About these data: all values are estimated by a machine-learned model of the named method and are neither calculated nor measured. Some random noise has been added.

For the E_bind for neutral defects (> 0 is attractive) of Bi on Ge's site next to H on Ge's site in diamond-cubic Ge (Fd-3m), ML-predicted HSE06 yields about 1.7 eV.
For a vacancy whose nearest neighbours include two Al in diamond cubic Si (Fd-3m) after capturing the Cu_i defect (remark: all defects neutral), ML-predicted HSE06 gives the stepwise interstitial binding energy as about 2.7 eV.
In ML-predicted r2SCAN+rVV10, the relaxed film-substrate work of separation associated with an interface holding P at 0.22 monolayer coverage between Rh (001) and ZnAl2O4 (001) (remark: this method failed a lab check: a work of adhesion's change between two substrates) is about 1.3 J/m^2.
Checked the ML-predicted r2SCAN+rVV10 relaxed film-substrate work of separation for the Au (111)/Y2SiO5 (-111) stack with O impurities at 4.0e14 cm⁻² between the layers (remark: this method failed a lab check: a work of adhesion's change between two substrates) and got 1.3 J/m^2.
